Surrogate-model predictions

estimated HSE06 run on hafnon, HfSiO4, Ge occupying one Hf site directly beside one P atom in place of a host O atom (remark: shallow levels aren't counted) finished: transition level for +5/+3 relative to the VBM = 1.47 eV
ML-estimated HSE06 run on monoclinic HfO2, interstitial N atom in the first coordination shell of Al on the Hf sublattice (remark: shallow levels aren't counted) finished: ε(+2/+1) above the valence band maximum = 1.72 eV
ML-predicted HSE06 run on monoclinic ZrO2 [P21/c], C substituting for Zr paired with a Cl_O substitution finished: binding energy (positive if they attract) (C_Zr(-4) + Cl_O(+1) → C_Zr–Cl_O(-3)) = 2.84 eV
surrogate HSE06 run on diamond cubic Si [Fd-3m], germanium on the silicon site paired with platinum in place of one silicon atom (remark: shallow levels aren't counted) finished: +2/+1 level, VBM-referenced = 0.01 eV
ML-estimated HSE06 run on wurtzite AlN [P63mc], Re on Al's site next to Zr on Al's site (remark: shallow levels aren't counted) finished: thermodynamic 0/-1 level above the valence band = 4.62 eV
ML-HSE06 run on 3C-SiC, nearest-neighbour pair of Al on the C sublattice and the Ni_C substitutional defect (remark: shallow levels aren't counted) finished: thermodynamic charge transition level (0/-1) from the valence band = 1.83 eV
ML-predicted HSE06 run on zinc-blende GaP, substitutional I on the P site in the first coordination shell of one Be atom in place of a host Ga atom finished: binding energy when E_F lies at the conduction band's bottom = 0.67 eV
surrogate HSE06 run on alpha-Al2O3 [R-3c], first-neighbour pair formed by W substituting for Al and Li substituting for Al finished: energy released by the reaction Li_Al(-2) + W_Al(0) → Li_Al–W_Al(-2) = 0.18 eV